Please note that all values here are machine-learned estimates of the indicated method's results, not actual calculations or measurements. Some random noise has been added.

If you need the segregation energy (minimum dopant energy over interface sites minus its energy within the semiconductor) for Al on Ge (111) with a single carbon interstitial at the interface (remark: an idealized interface), ML-predicted r2SCAN gives about -2.99 eV.
Here the segregation energy (negative when the best interface site is more stable than a site inside the semiconductor) for the tin-on-Si substitution at the BaGe/Si (001) interface (remark: an idealized interface) is given by ML-predicted r2SCAN as -0.6 eV.
Applied to W (110) on baddeleyite-type HfO₂ (001) with an amount of aluminum equivalent to 0.45 ML trapped beneath the film (remark: not checked against measurements), ML-predicted r2SCAN gives the relaxed work of separation as about 1.1 J/m^2.
The best-site segregation energy (interface minus semiconductor interior) obtained with ML-predicted r2SCAN for carbon at an interstitial site located at the Ge (001)/Mo (bcc) boundary (remark: an idealized interface) is -1.3 eV.
Next is the Nb (110)/YF₃ (010) junction incorporating 12.0 atoms/nm² of zirconium (remark: this method failed a lab check: a work of adhesion's change between two substrates), where ML-predicted r2SCAN+rVV10 puts the film-substrate work of separation (including relaxation, with the impurity remaining on the surface where it is more stable) at about 0.86 J/m^2.
Based on ML-predicted r2SCAN, the interfacial segregation energy for a single sulfur interstitial at the boundary between SiGe (001) and a film of NiGa (remark: an idealized interface) is estimated at -1.2 eV.
The short answer is that the ML-predicted r2SCAN interfacial segregation energy (energy at the preferred interface site, taking the semiconductor interior as zero) for a-Dy₀.₉Si₀.₁O₁.₅₅ on SiGe (001) with palladium at an interstitial site at the interface (remark: an idealized interface; a learned potential made the glass) is about -0.3 eV.
For the Sn_Si-Sc_i associate in zincblende Si0.5Ge0.5 (F-43m, ordered arrangement of the alloy atoms), the ML-predicted HSE06 E_bind (positive if bound) for neutral pair from neutral constituents is 0.42 eV.
For the Ir/SiGe (110) interface with an extra palladium atom between lattice sites (remark: an idealized interface), the ML-predicted r2SCAN minimum segregation energy (interface minus semiconductor interior, at the most favourable site) is -1.8 eV.
If ML-predicted r2SCAN+rVV10 is used for the Ta (110)/HfC (001) junction incorporating 10.3 atoms/nm² of fluorine (remark: this method has passed no lab check, and failed one on pairs that react), the resulting relaxed separation work is 0.72 J/m^2.
